Neural-network predictions (not calculations).

Calculations on ordered Mg₂.₅Zn₂.₅Pd [Immm, #71] with ML-r2SCAN meta-GGA yield a compression modulus of 75 GPa.